Compound, Space group, System, Theory, Remark, Result
"Ga0.125Al0.875As/Al0.75In0.25As interface, (001) orientation, at the in-plane lattice constant of GaAs", -, -, ML-HSE06+SOC, this method failed a lab check, barrier height for electrons going from the first layer to the second layer 0.0 eV
a-Mg91Hf5Sn4, -, -, ML-r²SCAN+rVV10, a learned potential made the glass, Young's modulus 42 GPa
LuBaRbTeO6, "F-43m, #216", -, ML-DFT-r2SCAN, -, conduction-band effective mass 0.4 m_e
In0.75Al0.25As0.875Sb0.125/AlSb on InAs(001), -, -, ML-HSE06+SOC, this method failed a lab check, barrier height for holes going from the first layer to the second layer -0.2 eV
F-43m CdS(110) with a P3121 BiPO4(0001) overlayer, -, -, ML-r²SCAN+rVV10 with HSE06 band edges, -, barrier height for holes going from the film to the substrate -1.4 eV
Y2Co2Sn2C, C2/m, (40-1) surface, ML-r²SCAN+rVV10, -, workfunction 3.9 eV
(100)-oriented WFeSi surface, "Pnma, #62", -, ML-DFT-r2SCAN, -, E_surf 2.7 J m-2
amorphous Pd67W33 oxide, -, -, ML-r²SCAN with HSE06's shift, a learned potential made the glass; this method failed a lab check, predicted E_Tauc 3.4 eV
MnAm2(SeO4)2(TeO3)2, Fm-3m, -, ML-r²SCAN+U, -, predicted E_g 0.8 eV
Pna21 BeSiN2(010) on top of P-3m1 Ho2O2Se(0001), -, -, ML-r²SCAN+rVV10, this method failed a lab check, work of separation W_sep 2.1 J m-2
TlGaSe2, Cc, "Ga and Se on each other's sites, charge: 0", ML-DFT-r2SCAN, -, E_f (close antisite pair) 3.7 eV
ZnAl2HfN4, I-4, -, ML-r²SCANh, -, E_f -1.3 eV/atom
silicon carbide (SiC), "P3m1, #156", O dopant on a C site (O_C), ML-DD-RSH-CAM, further charges may be stable, transition level ε(1+/0) measured from the VBM 2.6 eV
"Ge0.71875Si0.28125/Ge0.6875Si0.3125 interface, (001) orientation, at the in-plane lattice constant of Ge", -, -, ML-HSE06+SOC, this method failed a lab check, barrier height for electrons going from the first layer to the second layer 0.0 eV
wurtz-kesterite copper zinc silicon sulfide, -, Cr dopant on a Zn site (Cr_Zn), ML-r²SCAN with HSE06 band edges, further charges may be stable, acceptor ionization energy (0/1-) 2.1 eV
TiN(100) contact to ML PdSe2, -, -, ML-r²SCAN+rVV10, -, work of adhesion W_adh for rigid separation 1.4 J m-2